Estimated by a model fitted to DFT

Compound  Space group  Case  Theory  Remark  Result
4H-SiC  -  B_Si-Cl_i pair  surrogate HSE06  shallow levels aren't counted  thermodynamic +1/0 level above the valence band 0.03 eV
β-Si3N4  -  Sn substituting for Si paired with a Ti atom occupying a Si site  ML-HSE06  -  neutral binding energy -0.02 eV
ZrO2  -  Zn interstitial, q = +2, monoclinic  ML-r2SCAN  -  migration energy 2.22 eV
bixbyite Sc2O3  -  Mo on Sc's site next to N on O's site  surrogate HSE06  shallow levels aren't counted  +1/0 thermodynamic level below the CBM 2.44 eV
Ge  -  +1 state of O_Ge bound to a nearest-neighbour Ge vacancy, diamond-cubic  ML-r2SCAN  -  migration barrier 1.43 eV
wurtzite GaN  -  Hf-on-Ga substitution as a nearest neighbour of an empty N lattice site  ML-estimated HSE06  -  complex binding energy with E_F at mid-gap -0.57 eV
B1 MgO  -  C on O's site next to Ti on Mg's site  ML-estimated HSE06  -  binding energy of the complex formed via C_O(+2) + Ti_Mg(+2) → C_O–Ti_Mg(+4) -0.88 eV
theta-Al2O3  C2/m  Be_Al substitutional defect directly beside a vacancy left by a missing O atom  ML-estimated HSE06  shallow levels aren't counted  +1/-1 thermodynamic level (from VBM) 4.32 eV